Output of a DFT surrogate for known or invented materials

crystal & space group & functional & lowest plasma frequency [eV] \\
\hline
ScGeGa & P6̄2m & ML-DFT-r2SCAN & 2.64 \\